Estimates, from a fitted model

# ML-estimated bulk modulus [GPa]; ML-estimated highest phonon frequency [meV]
Au<sub>3</sub>Ti<sub>7</sub>: 143, 38.1
BaC<sub>4</sub>N<sub>4</sub>Rb<sub>2</sub>: 14.8, 245
P21 Co9Sb8Cl10O16: 34.9, 84.7
Ni<sub>2</sub>TaV<sub>3</sub>: 208, 43.4
R-3c Co<sub>2</sub>Te<sub>3</sub>: 72, 31.1
In<sub>6</sub>Mg<sub>3</sub>O<sub>14</sub>Te: 150, 88.5
Nb<sub>0.62</sub>Mo<sub>0.38</sub>B<sub>2</sub>: 286, 104
CdEu<sub>2</sub>Sb<sub>2</sub>: 41.1, 19.7
KTeCN: 14.6, 263
OSn<sub>3</sub>: 51, 33.6
CuGe<sub>2</sub>Hf<sub>4</sub>Si<sub>6</sub>: 141, 49.5
Cs8Ba3Zr2Co2O14: 49.6, 80.5
Ca2FeH6: 62, 221
P6/mmm AlEuNi<sub>4</sub>: 122, 41.8
LaMn0.81Ga0.19O3: 148, 80.7
Cl<sub>5</sub>MnRb<sub>3</sub>: 18.2, 29.0